Estimated by a model fitted to DFT

{"compound": "cubic Ir (110)/hexagonal MoSe2 (0001) junction", "method": "ML-predicted r2SCAN+rVV10", "remark": "this method failed a lab check: work of separation", "work of separation [J m⁻²]": 1.5}
{"compound": "cubic PtSn2 (110)/rhombohedral BiFeO3 (11-20) junction", "method": "ML-predicted r2SCAN+rVV10", "remark": "this method failed a lab check: work of separation", "work of separation [J m⁻²]": 1}